Estimates for ideal, clean interfaces

Fm-3m Al(111) on Fm-3m Au(111) by ML-estimated r2SCAN+rVV10 => work of separation 2.8 J/m²
trigonal SrZn2As2 (0001) covered by rhombohedral Sb (0001) by ML-estimated r2SCAN+rVV10 (remark: this method failed a lab check: work of separation) => work of separation 0.7 J/m²
cubic Ag (100) covered by cubic NiMnSb (111) by ML-estimated r2SCAN+rVV10 => work of separation 2.3 J/m²
cubic Nb3Al2C (100) covered by cubic Ag (100) by ML-estimated r2SCAN+rVV10 => work of separation 2.4 J/m²
orthorhombic RuGa2 (111) covered by trigonal BaMg2Sb2 (10-11) by ML-estimated r2SCAN+rVV10 => work of separation 1.3 J/m²
P-62m TaN(11-20) on Fm-3m LiBr(100) by ML-estimated r2SCAN+rVV10 (remark: this method failed a lab check: work of separation) => work of separation 0.3 J/m²
Pm-3m BaZrO3(100) on P-421m BaSe3(100) by ML-estimated r2SCAN+rVV10 => work of separation 0.5 J/m²
tetragonal NbPd3 (112) covered by cubic Pd3Sn (111) by ML-estimated r2SCAN+rVV10 => work of separation 3.7 J/m²
hexagonal YB2 (10-11) covered by cubic NiSi2 (110) by ML-estimated r2SCAN+rVV10 => work of separation 2.5 J/m²
rhombohedral YOF (01-12) covered by rhombohedral PtCoO2 (0001) by ML-estimated r2SCAN+rVV10 (remark: this method failed a lab check: work of separation) => work of separation 2 J/m²
cubic GeTe (100) covered by rhombohedral B6P (0001) by ML-estimated r2SCAN+rVV10 => work of separation 2.3 J/m²
cubic ZnRh2O4 (100) covered by cubic Pd (100) by ML-estimated r2SCAN+rVV10 (remark: this method failed a lab check: work of separation) => work of separation 2.1 J/m²